Estimates, from a fitted model

Chapter 3 focuses on Cs3ScBBr9, with an ML-estimated melting point T_m of 820 K.

IBr2.58Cl0.04O0.49H0.49 (RT): ML-estimated temperature of fusion = 309 K